Surrogate-model predictions

1. fluorite calcium fluoride, Ga_F-Co_i complex: surrogate HSE06 hybrid DFT E_bind (energy released on pairing) for Ga_F^{+2} + Co_i^{+2} ⇌ (Ga_F–Co_i)^{+4} -0.61 eV
2. 4H-SiC [P63mc], vacancy of Si next to interstitial Na: surrogate HSE06 hybrid DFT E_bind (energy released on pairing) for Va_Si^{-3} + Na_i^{+1} ⇌ (Va_Si–Na_i)^{-2} 3.33 eV
3. beta-silicon nitride [P63/m, hexagonal], Na_Si-Si_N complex: ML-HSE06 hybrid DFT (remark: shallow levels aren't counted) (0/-1) level's depth below the conduction band minimum 2.48 eV
4. wurtzite gallium nitride [P63mc, hexagonal], Cr_i migration, q = +1: surrogate HSE06 hybrid DFT migration barrier 1.53 eV
5. monoclinic hafnium oxide [P21/c, monoclinic], Re_Hf-Va_Hf complex: ML-predicted HSE06 hybrid DFT E_bind (energy released on pairing) for n-type limit, EF = Ec -1.2 eV
6. zinc blende aluminum arsenide, Mg_Al-As_i complex: estimated HSE06 hybrid DFT E_bind (energy released on pairing) for Mg_Al^{-1} + As_i^{+3} ⇌ (Mg_Al–As_i)^{+2} 1.6 eV
7. monoclinic IGZO (InGaZnO4) [P2/m, monoclinic], Al_In-Be_In complex, an ordered alloy: surrogate HSE06 hybrid DFT (remark: shallow levels aren't counted) (+2/+1) level relative to the valence band maximum 0.03 eV
8. wurtzite aluminum nitride [P63mc, hexagonal], Pd_i migration, q = +2: ML-r2SCAN meta-GGA migration barrier 1.45 eV
9. tetragonal hafnium silicate (HfSiO4) [I41/amd, tetragonal], Be_Si-Ga_O complex: estimated HSE06 hybrid DFT E_bind (energy released on pairing) for EF = Ev + Eg/2 2.47 eV
10. CuAu-I ordered In0.5Ga0.5As [P-4m2, tetragonal], N_As-Ta_In complex, an ordered alloy: ML-HSE06 hybrid DFT E_bind (energy released on pairing) for N_As^{0} + Ta_In^{+2} ⇌ (N_As–Ta_In)^{+2} -0.16 eV
11. silicon-I, Ag_Si-Pd_Si complex: ML-HSE06 hybrid DFT (remark: shallow levels aren't counted) (+1/0) level relative to the valence band maximum 0.32 eV
12. alpha-alumina, F_O-P_Al complex: ML-HSE06 hybrid DFT (remark: shallow levels aren't counted) (+3/+1) level relative to the valence band maximum 4.13 eV
13. wurtzite beryllium oxide [P63mc, hexagonal], Re_i migration, q = +1: surrogate HSE06 hybrid DFT migration barrier 1.76 eV
14. rutile titanium dioxide, As_O-Ba_Ti complex: ML-estimated HSE06 hybrid DFT (remark: shallow levels aren't counted) (+5/+3) level relative to the valence band maximum 1.18 eV
15. rhombohedral lanthanum aluminate [R-3c, rhombohedral], C_Al-Co_i complex: ML-estimated HSE06 hybrid DFT E_bind (energy released on pairing) for C_Al^{-1} + Co_i^{-1} ⇌ (C_Al–Co_i)^{-2} 2.53 eV
16. alpha-quartz germanium dioxide [P3121, trigonal], Y_Ge-Ni_i complex: surrogate HSE06 hybrid DFT E_bind (energy released on pairing) for Y_Ge^{-1} + Ni_i^{+1} ⇌ (Y_Ge–Ni_i)^{0} 1.34 eV